# Output of a DFT surrogate for real and hypothetical materials

Ag3HfAsSeO8 (space group Pmm2), Hf-on-As antisite defect (HfAs) by ML-HSE06 (remark: further charges may be stable) => E(-/0) - E_VBM 0.55 eV
Y2ZnNiSe5 (space group Pm), Mg on Y's site by ML-r2SCAN+rVV10 with HSE06 band edges (remark: further charges may be stable) => E(-/0) - E_VBM 0.17 eV
CaAgSbTe3 (space group P21/m), N on Sb's site by ML-r2SCAN+rVV10 with HSE06 band edges (remark: further charges may be stable) => E(-/0) - E_VBM 0.27 eV
InCdAsS (space group R3m), N substitutional on As (NAs) by ML-HSE06 (remark: further charges may be stable) => E(-/0) - E_VBM 1.19 eV
Ag2ZnGeS4 (space group I-4), Li on Zn's site by ML-r2SCAN with HSE06 band edges (remark: further charges may be stable) => E(-/0) - E_VBM 0.13 eV
AlTaO4 (space group C2/m), Mg on Al's site by ML-r2SCAN with HSE06 band edges (remark: further charges may be stable) => E(-/0) - E_VBM 1.17 eV
Rb3PdH5 (space group P4/mbm), interstitial Cu by ML-r2SCAN with HSE06 band edges (remark: further charges may be stable) => E(-/0) - E_VBM 3.35 eV
NbCu3Te4 (space group P-43m), W substitutional on Nb (WNb) by ML-HSE06 (remark: further charges may be stable) => E(-/0) - E_VBM 1.52 eV
Sr6SeS5 (space group C2/m), Fe substitutional on Sr (FeSr) by ML-r2SCAN+rVV10 with HSE06 band edges (remark: further charges may be stable) => E(-/0) - E_VBM 2.96 eV
Ba3WN4 (space group Pmn21), Se on N's site by ML-HSE06 (remark: further charges may be stable) => E(-/0) - E_VBM 2.45 eV
GeC (space group F-43m), Au substitutional on Ge (AuGe) by ML-HSE06 (remark: further charges may be stable) => E(-/0) - E_VBM 1.31 eV
ZnMg5O6 (space group C2/m), Cl substitutional on O (ClO) by ML-HSE06 (remark: further charges may be stable) => E(-/0) - E_VBM 5.54 eV